Values estimated by a neural network for real and hypothetical materials (not calculations):

Calculations on ScHfNiCu [F-43m] with ML-r²SCAN yield a G-modulus of 48.7 GPa. With ML-r2SCAN with HSE06 band edges, we obtain for Ni<sub>2</sub>Si on top of AlN(000-1) (remark: this method failed a lab check) an E<sub>c</sub> − E<sub>F</sub> at the interface of 2.58 eV.